compound	symmetry	method	A_U
B₄₅Nb₁₉Ta₇	#115	ML-r2SCAN meta-GGA	0.09
LaCu2In3	P6/mmm	ML-r2SCAN meta-GGA	0.11
Hf2Te13	C2/m	ML-r2SCAN+rVV10	3
Ti14ZrZn	R-3m	ML-r2SCAN meta-GGA	0.6
As₂Cu₄FeSb₃Sr₄	#111	ML-r2SCAN meta-GGA	0.23
As₈CuNi₃	#148	ML-r2SCAN meta-GGA	0.4
Ge₂Rh₂Zn	#139	ML-r2SCAN meta-GGA	1.3
BaPdScSe₃	#11	ML-r2SCAN+rVV10	1.3
As₁₅Co₄Ni₂	#147	ML-r2SCAN meta-GGA	0.13
Ag₅BLu	#123	ML-r2SCAN meta-GGA	0.9
CdSb4S7	C2/m	ML-r2SCAN+rVV10	2.0
Bi₃Ni₄Si₄	#7	ML-r2SCAN meta-GGA	1.0